Estimates, from a fitted model

Columns: ML-estimated Debye temperature [K]; ML-estimated thermal conductivity [W/(cm K)]
Hf5Sn2Ge 252, 0.073
PdNiSi3 408, 0.403
AgScTe2 (I-42d) 182, 0.0111
Hf3Sb (#223) 183, 0.073
Dy2Al6B4Au (#166) 491, 0.242
Na0.42Ca0.58Cu3Ru4O12 524, 0.059
SiLaSbO6 (#149) 494, 0.054
LiInZn2S4 313, 0.050
NiGaO(PO4) 517, 0.0407
Y0.36La0.64 164, 0.101
Nb0.8Mo0.2 290, 0.50
Li0.88Nb3O0.3N3.7 503, 0.188
TiNb2Rh 351, 0.273
ZrBi2 211, 0.120
SrIn2Cu9 273, 0.495
LaPt3Sm 207, 0.139
Hf2AuNi9 360, 0.223
TbGa5 298, 0.204
KLaCr6As7 298, 0.0229
SrMn2Pb2O9 358, 0.0209
ZrNi2O4 538, 0.061
TaReGa 338, 0.120
TaSiAg 339, 0.099
YZr13 267, 0.138